Surrogate-model predictions

crystal, symmetry, case, theory, result
HfO2, P21/c, "+1 state of mobile interstitial Lu, monoclinic", ML-predicted HSE06, migration energy 2.35 eV
4H-SiC, -, Zr on the Si site next to vanadium on the Si site, estimated HSE06 hybrid DFT, pair binding energy for neutral pair from neutral constituents (energy released on pairing) 0.28 eV